monoclinic BiCdTe2I in P21/m; ML-r2SCAN+rVV10; highest phonon frequency 167 cm-1
cubic V3Sn (110)/hexagonal MgB2 (10-10), fit 4; ML-r2SCAN+rVV10; contact potential -1.0 eV
monoclinic AgAu2Sn6 in C2/m; ML-r2SCAN meta-GGA; permittivity at 633 nm (ε1) -15
monoclinic Lu2Ge2O7 in C2/m; ML-r2SCAN shifted to the HSE06 gap; refractive index at long wavelengths 1.8
orthorhombic CuCPS2 in Cmc21, at 300 K; ML-r2SCAN meta-GGA; median speed (heat carriers) 3.1 km/s
rhombohedral W3TaCo4 in R-3m; ML-r2SCAN meta-GGA; interband ε2 (0.5 eV) 69
tetragonal Ba2Pd2Al6Ga3 in I41md; ML-r2SCAN meta-GGA; permittivity at 633 nm (ε1) -1
tetragonal Mg2Sc5Nb3InSi6 in I4/mcm; ML-r2SCAN meta-GGA; elastic constant (C66) 82 GPa